| compound | symmetry | system | theory | remark | result |
|---|---|---|---|---|---|
| Ba3Y(AlO3)3(10-11) slab | R-3 | - | an ML model of the study of adsorption in HSE06+D4 (starting from r2SCAN's structures) | - | adsorption energy of F by HSE06+D4 -1.0 eV |
| strontium zirconium oxide SrZr2O5 | Cmcm | - | ML-HSE06 | - | electronic permittivity 3.6 |
| LuAlO2F2 | C2/c | - | ML-r²SCAN | without LO-TO splitting | top optical phonon 787 cm-1 |
| Bi3CuO6 | P21 | O vacancy | ML-HSE06 | further charges may be stable | transition level above valence band (+1/0) 1.3 eV |
| cesium rubidium zinc iodide CsRbZnI4 | P21/m | - | ML-r2SCAN+rVV10 | - | hole mass 1.0 m_e |
| Nb2CS2/1L-ZrSe2 contact | - | - | ML-r2SCAN+rVV10 | - | unrelaxed work of separation 0.3 J/m² |
| NbAl3/SiGe(110) interface | - | - | ML-r²SCAN | - | interface energy 1.3 J/m² |
| silver gadolinium bromide Ag3GdBr6 | C2 | - | ML-r2SCAN+rVV10 | - | shear modulus 7 GPa |